{"formula": "Fr5TlI6", "sg": "C2/m", "xc": "ML-r2SCAN + SOC", "CB spin splitting [meV]": 0.0}
{"formula": "orthorhombic Cs2MoSeS3", "sg": "Pnma", "xc": "ML-r2SCAN + SOC", "CB spin splitting [meV]": 0.0}
{"formula": "rhombohedral BO", "sg": "R3m", "xc": "ML-r2SCAN + SOC", "CB spin splitting [meV]": 0.0}
{"formula": "tetragonal AgCoAuF6", "sg": "P42nm", "xc": "ML-r2SCAN + SOC", "CB spin splitting [meV]": 0.9}
{"formula": "tetragonal Li4GeS4", "sg": "P-421c", "xc": "ML-r2SCAN + SOC", "CB spin splitting [meV]": 0.0}
{"formula": "orthorhombic Rb15Li5Se6S4", "sg": "Fmm2", "xc": "ML-r2SCAN + SOC", "CB spin splitting [meV]": 0.0}
{"formula": "tetragonal Rb2TaOF5", "sg": "I4mm", "xc": "ML-r2SCAN + SOC", "CB spin splitting [meV]": 0.3}
{"formula": "monoclinic CsTl3Ce2Se6", "sg": "C2/m", "xc": "ML-r2SCAN + SOC", "CB spin splitting [meV]": 0.0}
{"formula": "triclinic Rb6Tl4In3Ag3F24", "sg": "P-1", "xc": "ML-r2SCAN + SOC", "CB spin splitting [meV]": 0.0}
{"formula": "triclinic C12H12P2Mn8S", "sg": "P-1", "xc": "ML-r2SCAN + SOC", "CB spin splitting [meV]": 0.0}
{"formula": "trigonal Cs4CdTe3S3", "sg": "P-3m1", "xc": "ML-r2SCAN + SOC", "CB spin splitting [meV]": 0.0}
{"formula": "InGaThBr6", "sg": "P-31c", "xc": "ML-r2SCAN + SOC", "CB spin splitting [meV]": 0.0}
{"formula": "monoclinic NaTlCdSe3", "sg": "Cm", "xc": "ML-r2SCAN + SOC", "CB spin splitting [meV]": 0.0}
{"formula": "monoclinic Ba2TeO5", "sg": "C2/c", "xc": "ML-r2SCAN + SOC", "CB spin splitting [meV]": 0.0}
{"formula": "triclinic Ga21Si2As21", "sg": "P1", "xc": "ML-r2SCAN + SOC", "CB spin splitting [meV]": 0.0}
{"formula": "BaBi(BF4)F6", "sg": "P21/c", "xc": "ML-r2SCAN + SOC", "CB spin splitting [meV]": 0.0}